Surrogate-model predictions

P4/mmm CoPt(001) on I4/mcm Zr2Ni(211) | estimated r2SCAN+rVV10 | work of separation (WoS): 5.2 J/m²
orthorhombic Ag2GeS3(100) with a tetragonal Zr3GeO8(101) overlayer | estimated r2SCAN+rVV10 | work of separation (WoS): 0.8 J/m²
Fm-3m NiSi2(111) on F-43m ZnS(110) | estimated r2SCAN+rVV10 (remark: this method failed a lab check: work of separation) | work of separation (WoS): 0.7 J/m²
cubic ScAs(100) with a hexagonal Zr(0001) overlayer | estimated r2SCAN+rVV10 | work of separation (WoS): 2.7 J/m²
tetragonal Zr2Si(211) with a cubic TbHg(110) overlayer | estimated r2SCAN+rVV10 | work of separation (WoS): 2.5 J/m²
hexagonal Hf(10-11) with a monoclinic MoO2(100) overlayer | estimated r2SCAN+rVV10 | work of separation (WoS): 3.5 J/m²
Cmcm SrSn(001) on P63/mmc Tm(10-11) | estimated r2SCAN+rVV10 | work of separation (WoS): 1.6 J/m²
bcc V(100) with a cubic NbC(100) overlayer | estimated r2SCAN+rVV10 | work of separation (WoS): 3.8 J/m²
hexagonal CdS(0001)B with a tetragonal BaSe3(100) overlayer | estimated r2SCAN+rVV10 | work of separation (WoS): 0.6 J/m²
hexagonal Zr(10-11) with a hexagonal Mg(0001) overlayer | estimated r2SCAN+rVV10 | work of separation (WoS): 2.2 J/m²
tetragonal FeGa3(001) with a cubic SnTe(110) overlayer | estimated r2SCAN+rVV10 | work of separation (WoS): 1.2 J/m²
orthorhombic SrSnO3(001) with a hexagonal Ta2AlC(0001) overlayer | estimated r2SCAN+rVV10 (remark: this method failed a lab check: work of separation) | work of separation (WoS): 3.8 J/m²